Estimates for ideal, clean interfaces

ZrPtGe(001)/RuAl(100) stack by ML-r2SCAN+rVV10 → W<sub>sep</sub> 4.48 J/m²
PaAs<sub>2</sub>(001)/PdSe<sub>2</sub>(001) stack by ML-r2SCAN+rVV10 (remark: this method failed a lab check: work of separation) → W<sub>sep</sub> 1.01 J/m²
Mo<sub>5</sub>Si<sub>3</sub>(110)/Cr<sub>2</sub>AlC(0001) stack by ML-r2SCAN+rVV10 → W<sub>sep</sub> 5.14 J/m²
MgTa<sub>2</sub>O<sub>6</sub>(100)/RbCl(100) stack by ML-r2SCAN+rVV10 → W<sub>sep</sub> 0.47 J/m²
Rh(111) on LiGaO2(100) (β-NaFeO2 structure) by ML-r2SCAN+rVV10 (remark: this method failed a lab check: a work of adhesion's change between two substrates) → W<sub>sep</sub> 2.07 J/m²
AgScO<sub>2</sub>(0001)/BaZnOS(010) stack by ML-r2SCAN+rVV10 → W<sub>sep</sub> 0.83 J/m²
Cu<sub>2</sub>SnTe<sub>3</sub>(010)/Pt<sub>2</sub>B(0001) stack by ML-r2SCAN+rVV10 → W<sub>sep</sub> 1.69 J/m²
YbHg(110)/Mo(100) stack by ML-r2SCAN+rVV10 → W<sub>sep</sub> 2.74 J/m²
I4/mmm Sr2TiO4(001) on P21/c LaTaO4(001) by ML-r2SCAN+rVV10 → W<sub>sep</sub> 1.11 J/m²
SiO<sub>2</sub>(101) (P4<sub>1</sub>2<sub>1</sub>2)/SeO<sub>2</sub>(100) stack by ML-r2SCAN+rVV10 → W<sub>sep</sub> 2.21 J/m²
NbIr<sub>3</sub>(100)/In(101) stack by ML-r2SCAN+rVV10 → W<sub>sep</sub> 3.78 J/m²
Nb(100)/hexagonal MoS<sub>2</sub>(0001) stack by ML-r2SCAN+rVV10 (remark: this method failed a lab check: work of separation) → W<sub>sep</sub> 2.13 J/m²
Mg(0001) on MgO(110) (rock salt structure) by ML-r2SCAN+rVV10 (remark: this method failed a lab check: a work of adhesion's change between two substrates) → W<sub>sep</sub> 1.49 J/m²
LuIr<sub>2</sub>(111)/BeO(0001)A stack by ML-r2SCAN+rVV10 (remark: this method failed a lab check: work of separation) → W<sub>sep</sub> 3.09 J/m²
Fd-3m LuIr2(100) on Pnma NaMgF3(010) by ML-r2SCAN+rVV10 (remark: this method failed a lab check: work of separation) → W<sub>sep</sub> 1.41 J/m²
Ni(111) on TiC(110) by ML-r2SCAN+rVV10 (remark: this method has passed no lab check, and failed one on pairs that react) → W<sub>sep</sub> 4.84 J/m²
Zn(0001) on diamond-type C(111) by ML-r2SCAN+rVV10 (remark: this method failed its lab check) → W<sub>sep</sub> 0.67 J/m²
Pbcn W2C(101) on R-3m Ba2NF(0001) by ML-r2SCAN+rVV10 (remark: this method failed a lab check: work of separation) → W<sub>sep</sub> 1.44 J/m²
TaSe<sub>3</sub>(10-2)/BeTe(110) stack by ML-r2SCAN+rVV10 (remark: this method failed a lab check: work of separation) → W<sub>sep</sub> 0.18 J/m²
TiW(100) [bcc (100)]/BeO(11-20) stack by ML-r2SCAN+rVV10 (remark: this method failed a lab check: work of separation) → W<sub>sep</sub> 2.29 J/m²
ScVO<sub>4</sub>(100)/Mg<sub>2</sub>Ge(110) stack by ML-r2SCAN+rVV10 → W<sub>sep</sub> 1.33 J/m²
VB(001)/Cr(100) stack by ML-r2SCAN+rVV10 → W<sub>sep</sub> 4.88 J/m²
Ag(110)/VH<sub>2</sub>(111) stack by ML-r2SCAN+rVV10 → W<sub>sep</sub> 1.55 J/m²
Hf(0001)/CuAl<sub>2</sub>(211) stack by ML-r2SCAN+rVV10 → W<sub>sep</sub> 3.57 J/m²
Fm-3m Cu(111) on Fm-3m HoS(100) by ML-r2SCAN+rVV10 → W<sub>sep</sub> 1.71 J/m²
P63/mmc Os(10-11) on P-62m CaAgAs(10-10) by ML-r2SCAN+rVV10 (remark: this method failed a lab check: work of separation) → W<sub>sep</sub> 3.03 J/m²
Fm-3m NdSb(100) on Pca21 ZrO2(100) by ML-r2SCAN+rVV10 (remark: this method failed a lab check: work of separation) → W<sub>sep</sub> 1.09 J/m²
AgMg(110) on VSi2(0001) (C40 structure) by ML-r2SCAN+rVV10 (remark: this method has passed no lab check, and failed one on pairs that react) → W<sub>sep</sub> 2.14 J/m²
LaZn<sub>5</sub>(11-21)/BaTe<sub>2</sub>(112) stack by ML-r2SCAN+rVV10 (remark: this method failed a lab check: work of separation) → W<sub>sep</sub> 1.32 J/m²
TaN(10-10) (P-62m)/SrCl<sub>2</sub>(110) stack by ML-r2SCAN+rVV10 (remark: this method failed a lab check: work of separation) → W<sub>sep</sub> 1.02 J/m²
Cr<sub>3</sub>C<sub>2</sub>(001)/NbP(103) stack by ML-r2SCAN+rVV10 → W<sub>sep</sub> 3.79 J/m²
Mo<sub>5</sub>Si<sub>3</sub>(100)/RuSi(100) stack by ML-r2SCAN+rVV10 (remark: this method failed a lab check: work of separation) → W<sub>sep</sub> 4.37 J/m²